Machine-learning estimates, not calculations

{"compound": "tetragonal Hf2Si(211)/ε-Cu15Si4(110)", "method": "ML-predicted r²SCAN+rVV10", "work of interfacial separation [J/m²]": 3.6}
{"compound": "hexagonal Ta5N6(0001)/trigonal Ti3O(0001)", "method": "ML-predicted r²SCAN+rVV10", "work of interfacial separation [J/m²]": 3.1}